# Neural-network predictions for possibly hypothetical materials

ML-r²SCAN gives ZrRu₂ in contact with CdSe(0001) an areal energy density of the interface of 0.13 J m⁻².

ML-r²SCAN predicts that ScH2 on GaP(001) has an areal energy density of the interface of 0.01 J m⁻².

ML-r²SCAN gives ZrTe₃ in contact with GaSb(001) an areal energy density of the interface of 0.41 J m⁻².

ML-r²SCAN gives ScAl₃ in contact with Cd₂SeTe(001) an areal energy density of the interface of 0.13 J m⁻².

ML-r²SCAN predicts that Pt5Ga3 on AlGaN2(0001) has an areal energy density of the interface of 1.18 J m⁻².

ML-r²SCAN predicts that YAu on Si(111), with segregated Zr has an areal energy density of the interface of -0.01 J m⁻².

ML-r²SCAN gives PdAs₂ in contact with InAlAs₂(001) an areal energy density of the interface of 0.91 J m⁻².

ML-r²SCAN predicts that RhGe in contact with GaN(101̄0) has an areal energy density of the interface of 1.75 J m⁻².

ML-r²SCAN gives RhIn in contact with InAlP₂(001) an areal energy density of the interface of 0.75 J m⁻².

ML-r²SCAN predicts that LaSn3 on 6H-SiC(0001) has an areal energy density of the interface of 1.44 J m⁻².

ML-r²SCAN gives Mo₃Si in contact with N-terminated diamond(110) an areal energy density of the interface of 5.07 J m⁻².

ML-r²SCAN predicts that CaAu₅ in contact with Si(001), with interfacial Ti has an areal energy density of the interface of 0.19 J m⁻².